Estimates from a network trained on simulations for materials that may not exist (not first-principles results).

Sr3Te2Se in P-3m1 | ML-r2SCAN+rVV10 | electron effective mass 0.37 m_0
K6MgO4 in P63mc, at 300 K | ML-r²SCAN | κ_lat without phonon-isotope scattering 1.84 W/(m·K)
TaOsB in Pmma, (100) surface | ML-r2SCAN+rVV10 | work function 4.71 eV
Fe2Rh3Ir5 in C2/m | ML-r²SCAN | plasma frequency ωp 3.37 eV
CdZnTe2(110) covered by Mo8P5 | ML-r²SCAN | interface energy E_int 1.28 J m-2
a-Si0.9Sr0.1O1.9/4H-SiC insulator-semiconductor interface | ML-r2SCAN with hybrid band edges (remark: a learned potential made the glass; this method failed a lab check) | conduction band discontinuity (Si0.9Sr0.1O1.9 relative to 4H-SiC) 2.74 eV
Cd2LiS4 bilayer | ML-r2SCAN+rVV10 (remark: this method failed a lab check) | work of separation 0.359 J m-2
CaZrTeO6 in P-31c | ML-r²SCAN | high-frequency dielectric constant ε∞ 3.53
CaBiVO5 in P21/c, neutral O vacancy, O-rich | ML-HSE | E_f 4.03 eV
TaGa3Sn3Ir2S15 in P-1 | ML-r2SCAN+rVV10 | formation energy -0.65 eV atom⁻¹
Y6AuBr10 in P-1 | ML-r2SCAN+rVV10 | predicted band-gap energy 0.04 eV
Pnma LaScO3(100) on Fm-3m YN(100) | ML-r2SCAN+rVV10 with HSE06 band edges | valence band discontinuity ΔEv (positive if higher in LaScO3) -2.71 eV
La9Sn2PtN2 in P31m | ML-r²SCAN | predicted band-gap energy 0.00 eV
amorphous Y0.3Hf0.26La0.23B0.21O1.63 | ML-r2SCAN+rVV10 (remark: a learned potential made the glass) | formation energy relative to the pure elements -3.60 eV atom⁻¹
CuSbP2Te6(3-1-21) surface in R-3 | ML-r²SCAN | ionisation energy 5.09 eV
Zr2Al17V10Zn2 in R-3 | ML-r²SCAN | formation energy -0.31 eV atom⁻¹